Ba3WO6 (space group R-3), O vacancy by ML-r2SCAN with HSE06 band edges (remark: further charges may be stable) => transition level above valence band (+1/0) 3.9 eV
Al2 Ca3 N4 (space group C2/c), Zr at the Al position by ML-r2SCAN with HSE06 band edges (remark: further charges may be stable) => transition level above valence band (+1/0) 3.4 eV
Ba1 N2 Zr1 (space group P4/nmm), Mg at the Ba position by ML-r2SCAN with HSE06 band edges (remark: further charges may be stable) => transition level above valence band (+1/0) 0.1 eV
In2 O5 Sn1 (space group Cmcm), F at the O position by ML-r2SCAN with HSE06 band edges (remark: further charges may be stable) => transition level above valence band (+1/0) 2.9 eV
As2 O2 S1 (space group C2/m), O on the As site by ML-HSE06 (remark: further charges may be stable) => transition level above valence band (+1/0) 0.6 eV
In1 Li1 Mo3 O8 (space group P3m1), Nb at the Mo position by ML-HSE06 (remark: further charges may be stable) => transition level above valence band (+1/0) 0.8 eV
O5 Os1 Rb2 (space group Pnma), Sn at the Os position by ML-HSE06 (remark: further charges may be stable) => transition level above valence band (+1/0) 1.3 eV
KGe (space group P-43n), interstitial Ge by ML-HSE06 (remark: further charges may be stable) => transition level above valence band (+1/0) 0.6 eV
Ca1 Ge1 H1 Na1 O4 (space group P2$_{1}$), As at the Ge position by ML-HSE06 (remark: further charges may be stable) => transition level above valence band (+1/0) 4.2 eV
CaAu2O4 (space group I41/a), Cl on O's site by ML-DD-RSH-CAM (remark: further charges may be stable) => transition level above valence band (+1/0) 3.0 eV
La1 O9 Ta3 (space group C2/m), H at the O position by ML-HSE06 (remark: further charges may be stable) => transition level above valence band (+1/0) 3.8 eV
La2 O2 S1 (space group I4/mmm), S vacancy defect by ML-HSE06 (remark: further charges may be stable) => transition level above valence band (+1/0) 3.2 eV